Task: estimate the ML-r2SCAN+U shifted to the HSE06 gap result for BaHgCoCl₇ (P2/c, No. 13).
Answer: direct optical absorption coefficient α at λ = 589 nm 0.0 per μm

Q: What does ML-r2SCAN shifted to the HSE06 gap with spin–orbit coupling give for GaAtF₂ (R-3m, No. 166)?
A: The direct optical absorption coefficient α at λ = 589 nm is 0.5 per μm.

Q: What does ML-r2SCAN+rVV10 shifted to the HSE06 gap give for Na₂HPO₃·5H₂O (Pmn2₁, No. 31)?
A: The direct optical absorption coefficient α at λ = 589 nm is 0.0 per μm.

Task: estimate the ML-r2SCAN+U+rVV10 shifted to the HSE06 gap result for CsRb₂UBr₆ (P2₁/c, No. 14).
Answer: direct optical absorption coefficient α at λ = 589 nm 0.0 per μm

Q: What does ML-r2SCAN shifted to the HSE06 gap give for Cs₂Ag₄Se₃ (C2/m, No. 12)?
A: The direct optical absorption coefficient α at λ = 589 nm is 8.7 per μm.

Q: What does ML-r2SCAN shifted to the HSE06 gap give for AgAlSe₂S₆ (Fdd2, No. 43)?
A: The direct optical absorption coefficient α at λ = 589 nm is 0.0 per μm.

Q: What does ML-r2SCAN shifted to the HSE06 gap give for Cs₂TiO(As₂O₇) (P2₁2₁2₁, No. 19)?
A: The direct optical absorption coefficient α at λ = 589 nm is 0.0 per μm.

Q: What does ML-r2SCAN shifted to the HSE06 gap give for Ca3Zn6SiO11 (Immm)?
A: The direct optical absorption coefficient α at λ = 589 nm is 0.0 per μm.

Q: What does ML-r2SCAN+rVV10 shifted to the HSE06 gap give for PdC₁₀N₂H₈Br₂F₂ (P-1, No. 2)?
A: The direct optical absorption coefficient α at λ = 589 nm is 0.0 per μm.

Q: What does ML-r2SCAN+rVV10 shifted to the HSE06 gap give for C16H18I2N2OZn (P-1)?
A: The direct optical absorption coefficient α at λ = 589 nm is 0.0 per μm.

Task: estimate the ML-r2SCAN+rVV10 shifted to the HSE06 gap result for Ba₂VBiO (P2₁/m, No. 11).
Answer: direct optical absorption coefficient α at λ = 589 nm 27.3 per μm

Q: What does ML-r2SCAN shifted to the HSE06 gap give for ZnAs2 (P41212)?
A: The direct optical absorption coefficient α at λ = 589 nm is 2.9 per μm.

Task: estimate the ML-r2SCAN+rVV10 shifted to the HSE06 gap result for K₂CuAsS (C2, No. 5).
Answer: direct optical absorption coefficient α at λ = 589 nm 4.2 per μm

Q: What does ML-r2SCAN shifted to the HSE06 gap with spin–orbit coupling give for PdIn₂Se₄ (I4/m, No. 87)?
A: The direct optical absorption coefficient α at λ = 589 nm is 7.5 per μm.

Task: estimate the ML-r2SCAN+rVV10 shifted to the HSE06 gap result for CrSCl₇ (Pc, No. 7).
Answer: direct optical absorption coefficient α at λ = 589 nm 0.0 per μm

Q: What does ML-r2SCAN+U shifted to the HSE06 gap give for Ba3Ge2MoO9 (C2/m)?
A: The direct optical absorption coefficient α at λ = 589 nm is 0.1 per μm.